Estimates, from a fitted model

Columns: ML-estimated fundamental gap [electronvolts]; ML-estimated Debye θ [K]
K2Bi3PSe8, 1.11, 150
K1.9Cs0.1PdSe10, 1.51, 164
FeGa2.87Al0.13, 0.41, 404
Ba2ZnO2Br2, 3.81, 222
Cs0.5Li0.5Sb3PbS6, 1.62, 187
N3TaTi, 1.30, 527
LaSe0.05S1.95, 2.30, 307
TiO1.96N0.04, 3.11, 701
As2Ge3, 0.78, 298
Cd0.85Mg0.15Se, 2.06, 185
AlSb0.85As0.15, 1.59, 305
In1.5Fe0.5O3, 2.45, 447
HgS0.9O0.1, 1.68, 135
Y3AgSi0.01Sn0.99Se7, 1.71, 225
I13Mo6Pd, 1.26, 115
AsO8ScSe2, 4.90, 340